These calculated values have been blurred a little, so none is exact

Formula & Space group & Case & Functional & Remark & Result \\
\hline
hexagonal La2O3 & P-3m1 & N on O's site next to Sr on La's site & approximate hybrid DFT (HSE06) & N_O–Sr_La(+6) may not be converged; the host may rearrange around N_O–Sr_La(+4); N_O–Sr_La(+4) may not be converged & transition level above valence band (+6/+4) 0.32 eV \\
bixbyite indium sesquioxide & - & O-site N adjacent to In-site Si & approximate hybrid DFT (HSE06) & - & transition level above valence band (+4/+3) 1.85 eV \\
zinc-blende SiGe & F-43m & C on Si's site next to a vacancy of Si, an ordered alloy & approximate hybrid DFT (HSE06) & C_Si–v_Si(+2) can rearrange into a lower defect; C_Si–v_Si can rearrange into a lower defect; at or just beyond a band edge in HSE06 & transition level above valence band (+2/+1) 0.11 eV \\
cubic diamond (carbon) & - & substitutional B adjacent to substitutional Ge & approximate hybrid DFT (HSE06) & - & transition level above valence band (0/-1) 1.68 eV \\
m-hafnium dioxide & - & Hf-site Sr adjacent to a Cu interstitial & approximate hybrid DFT (HSE06) & - & transition level above valence band (+2/+1) 0.39 eV \\
indium gallium zinc oxide (InGaZnO4) & P2/m, No. 10 & O-site N adjacent to Ga-site Si, ordered alloy & approximate hybrid DFT (HSE06) & - & transition level above valence band (+2/+1) 0.31 eV \\
zinc-blende cadmium(II) telluride & - & Cd-site Ag adjacent to Te-site P & approximate hybrid DFT (HSE06) & the host may rearrange around Ag_Cd–P_Te(0) & transition level above valence band (0/-1) 0.27 eV \\
rhombohedral lanthanum aluminum oxide & R-3c, No. 167 & La-site Sr adjacent to a H interstitial & approximate hybrid DFT (HSE06) & - & transition level above valence band (+1/0) 0.3 eV \\
monoclinic zirconium oxide & - & O-site C adjacent to O-site N & approximate hybrid DFT (HSE06) & C_O–N_O(+7) may not be converged; a level of C_O–N_O may be missing & transition level above valence band (+7/+5) -0.04 eV \\
alpha-aluminium oxide & R-3c, No. 167 & Al-site Ga adjacent to a missing O atom & approximate hybrid DFT (HSE06) & - & transition level above valence band (0/-1) 7.23 eV \\
boron nitride (BN) & F-43m, No. 216 & boron–nitrogen divacancy & approximate hybrid DFT (HSE06) & - & transition level above valence band (+1/0) 1.69 eV \\
hafnium zirconate (HfZrO4) & Pc, No. 7 & Hf-site W adjacent to a H interstitial, ordered alloy & approximate hybrid DFT (HSE06) & some electrons of W_Hf–H_i(-3) may be the host's own & transition level above valence band (-2/-3) 5.03 eV \\
zinc-blende gallium monoarsenide & F-43m, No. 216 & As-site S adjacent to As-site Te & approximate hybrid DFT (HSE06) & the host may rearrange around S_As–Te_As(0) & transition level above valence band (+2/0) 1.11 eV \\
quartz (silicon(IV) oxide) & P3_221, No. 154 & Si-site C adjacent to Si-site C & approximate hybrid DFT (HSE06) & C_Si–C_Si(0) may not be converged; the host may rearrange around C_Si–C_Si(-1) & transition level above valence band (0/-1) 5.88 eV \\
hafnium(IV) silicate (HfSiO4) & I4_1/amd, No. 141 & O-site N adjacent to Si-site P & approximate hybrid DFT (HSE06) & N_O–P_Si(+5) may not be converged & transition level above valence band (+5/+2) 1.24 eV \\
4H-carborundum & - & Si-site Al adjacent to a Si-on-C antisite & approximate hybrid DFT (HSE06) & Al_Si–Si_C(+5) may not be converged; Al_Si–Si_C(+4) may not be converged & transition level above valence band (+5/+4) 0.14 eV \\
periclase (magnesium monoxide) & - & magnesium divacancy & approximate hybrid DFT (HSE06) & - & transition level above valence band (-2/-3) 2.06 eV \\
tetragonal germanium oxide & - & O-site F adjacent to a missing O atom & approximate hybrid DFT (HSE06) & - & transition level above valence band (+3/+1) 1.89 eV \\
hexagonal gallium mononitride & - & Ga-site B adjacent to Ga-site Li & approximate hybrid DFT (HSE06) & - & transition level above valence band (-1/-2) 1.35 eV \\
diamond-cubic Ge & Fd-3m & N on Ge's site & approximate hybrid DFT (HSE06) & - & transition level above valence band (+1/0) 0.05 eV \\
cubic Y2O3 & Ia-3 & Y vacancy & approximate hybrid DFT (HSE06) & - & transition level above valence band (0/-3) 1.67 eV \\
sinoite (disilicon dinitride oxide) & - & O-site F & approximate hybrid DFT (HSE06) & - & transition level above valence band (+1/-1) 3.76 eV \\
diamond cubic elemental silicon & Fd-3m, No. 227 & substitutional Bi adjacent to a C interstitial & approximate hybrid DFT (HSE06) & the host may rearrange around Bi_Si–C_i(0) & transition level above valence band (+1/0) 0.81 eV \\
anatase titanium(IV) oxide & - & Ti-site Mg adjacent to Ti-site Nb & approximate hybrid DFT (HSE06) & the host may rearrange around Mg_Ti–Nb_Ti(+1) & transition level above valence band (+1/-1) 1.32 eV \\
zinc-blende indium monophosphide & - & missing In atom & approximate hybrid DFT (HSE06) & v_In(0) can rearrange into a lower defect; the host may rearrange around v_In(0); v_In can rearrange into a lower defect & transition level above valence band (0/-1) 0.3 eV \\
β-Ga2O3 & C2/m & Li on Ga's site next to N on O's site & approximate hybrid DFT (HSE06) & Li_Ga–N_O(+5) has rearranged away from the named sites; the host may rearrange around Li_Ga–N_O(+5); Li_Ga–N_O(+5) may not be converged & transition level above valence band (+5/+3) 0.29 eV \\
wurtzite aluminium nitride & P6_3mc, No. 186 & Al-site Ga adjacent to Al-site Si & approximate hybrid DFT (HSE06) & - & transition level above valence band (+1/-1) 5.29 eV \\
ZrSiO4 & I41/amd & vacancy of O next to a vacancy of Si & approximate hybrid DFT (HSE06) & the host may rearrange around v_O–v_Si(+1); v_O–v_Si can rearrange into a lower defect & transition level above valence band (+1/-2) 3.22 eV \\
beta-trisilicon tetranitride & P6_3/m, No. 176 & Si-site B adjacent to N-site C & approximate hybrid DFT (HSE06) & - & transition level above valence band (+2/+1) -0.03 eV \\
wurtzite zinc monoxide & P6_3mc, No. 186 & Zn-site Ag adjacent to O-site N & approximate hybrid DFT (HSE06) & - & transition level above valence band (0/-1) 1.75 eV \\